Surrogate-model predictions

{"compound": "YF3", "space_group": "Pnma", "system": "migration of interstitial sulfur, orthorhombic, charge -2", "method": "ML-predicted r2SCAN", "energy barrier for diffusion (excluding formation) [eV]": 1.11}
{"compound": "wurtzite AlN", "system": "one Cl atom in place of a host N atom with an interstitial N atom as its nearest neighbour", "method": "estimated HSE06", "remark": "shallow levels aren't counted", "ε(+2/+1) above the valence band maximum [eV]": 0.53}
{"compound": "cubic Sc2O3", "space_group": "Ia-3", "system": "complex of As at a Sc site and Sc at an O site", "method": "estimated HSE06", "binding energy of the pair in charge state +5 [eV]": 0.77}
{"compound": "quartz (SiO2)", "space_group": "P3221", "system": "single Cu interstitial directly beside one Cu atom in an interstitial position", "method": "ML-HSE06", "remark": "shallow levels aren't counted", "transition level above valence band (+2/0) [eV]": 4.11}